Estimates for ideal, clean interfaces

We ran ML-r2SCAN+rVV10 on the Rh(100)/BaMoO$_4$(101) interface (remark: this method failed a lab check: work of separation) and found that its work of separation is 0.88 J/m2.